Task: estimate the ML-r²SCAN+rVV10 result for the neutral cerium vacancy (V_Ce) in CrCe2Se3 [P-3m1].
Answer: vacancy-induced Δμ_tot -1.482 Bohr magnetons

Q: What does ML-DFT (r2SCAN) give for Rh6Ir2Sn8Mn2La7 [Cmmm]?
A: The net magnetic moment μ is 0.000 μ_B/atom.

Task: estimate the ML-DFT (r2SCAN) result for TbCr6Ge6 [Cmmm].
Answer: transverse sound velocity 3.35 km s⁻¹

Task: estimate the ML-DFT (r2SCAN) result for Cu5Y [P6/mmm].
Answer: (ρλ)_max (worst transport axis) 13.6 ×10⁻¹⁶ Ω m²